| crystal | symmetry | case | method | remark | result |
|---|---|---|---|---|---|
| (012̄) MgAl₄Se₇ surface | P1 | - | ML-r2SCAN | - | surface energy 0.5 J/m² |
| Pb₂Mo₃O₈ | R3m | - | ML-r2SCAN | - | predicted band gap 1.2 eV |
| YNb₃O₉ | C2/m | - | ML-r2SCAN | without LO-TO splitting | highest zone-center phonon frequency 925 cm⁻¹ |
| Cs₂Ce₂MnTe₂S₄ | C2/m | - | ML-r²SCAN+rVV10 | - | hole mass 2.8 m_e |
| GdAu₃O₆ | P3̄m1 | antisite gold on the gadolinium sublattice (AuGd), in the growth that favours it most | ML-r²SCAN with HSE06 band edges | further charges may be stable | formation energy with Fermi level in mid gap 2.2 eV |
| melt-quenched amorphous tin hafnium oxynitride (Hf/(Sn+Hf) = 0.05, N/(N+O) = 0.63) | - | - | ML-r²SCAN+rVV10 | a learned potential made the glass | Young's modulus 105 GPa |
| Mo₃Rh₂Fe | Pm | - | ML-r2SCAN | - | predicted band gap 0.0 eV |
| rhombohedral CuGaO₂(011̄2) covered by hcp Lu(0001) | - | - | ML-r²SCAN+rVV10 with HSE06 band edges | this method failed a lab check | electron barrier 0.6 eV |
| Sc(0001) bonded to CaTiO₃(001) | - | - | ML-r²SCAN+rVV10 | this method failed a lab check | work of separation 2.7 J/m² |
| MnSi₂O₄ | I4₁/amd | neutral oxygen vacancy (VO), O-rich | ML-r2SCAN | - | formation energy 5.5 eV |
| Fm-3m PtIn2(111) on P212121 BaGeO3(001), fit 2 | - | - | ML-r²SCAN+rVV10 with HSE06 band edges | this method failed a lab check | electron barrier 1.3 eV |
| Cu | Fm3̄m | dilute P impurity | ML-r2SCAN | - | heat of solution from its element 0.2 eV |
| Mg₂Al₃ZnAg₃Te₉ | P1̄ | - | ML-r²SCAN+rVV10 | - | mean electron effective mass 0.19 electron masses |
| Hf3SiO8 | P3221 | O vacancy | ML-r²SCAN with HSE06 band edges | further charges may be stable | transition level above valence band (0/-1) 5.6 eV |
| amorphous TaZnOx (Ta:Zn = 95:5) | - | - | ML-r²SCAN+rVV10 | a learned potential made the glass | Young's modulus 93 GPa |
| ZnV₂O₆ | P6₃/m | neutral zinc vacancy (Vac_{Zn}), Zn-rich | ML-r2SCAN | - | formation energy 7.0 eV |